Surrogate-model predictions

formula, symmetry, case, method, result
Cu2O, -, "interstitial Mn [+2], cuprite", ML-predicted r2SCAN, migration barrier 0.49 eV
Sc2O3, Ia-3, "migration of interstitial Br, bixbyite, charge +1", ML-estimated r2SCAN, activation energy for migration 1.36 eV
InP, F-43m, "migration of interstitial platinum, zinc-blende, charge 0", estimated r2SCAN, diffusion barrier 0.74 eV
Si, Fd-3m, "Al interstitial in the +3 charge state, diamond-cubic", estimated r2SCAN, migration barrier 0.93 eV
Y2O3, Ia-3, "phosphorus migration by the vacancy mechanism, bixbyite, on O's site, paired with a vacancy of O, charge -1", estimated HSE06, migration barrier 2.92 eV
"Hf0.5Zr0.5O2 in hafnia's polar orthorhombic form, with Hf and Zr in alternate (001) planes", -, 0 state of Mn_int, ML-estimated HSE06, migration barrier 1.89 eV
zinc-blende ZnSe, -, Au interstitial with charge -1, ML-estimated r2SCAN, rate-limiting migration barrier 0.74 eV
GaP, F-43m, "N_P bound to a nearest-neighbour P vacancy [+3], zinc-blende", ML-r2SCAN, migration enthalpy 2.28 eV
WSe2, P63/mmc, "interstitial La diffusion, bulk 2H, charge +3", ML-HSE06, migration barrier 1.7 eV
HfO2, -, "C on the O site paired with a O vacancy with charge -2, monoclinic", ML-predicted r2SCAN, kinetic barrier to long-range diffusion 3.25 eV
rhombohedral YOF, -, diffusing Sn interstitials [+4], estimated r2SCAN, long-range migration barrier 2.7 eV
SiGe, -, "interstitial Re with charge 0, ordered zinc-blende", estimated r2SCAN, diffusion barrier 1.42 eV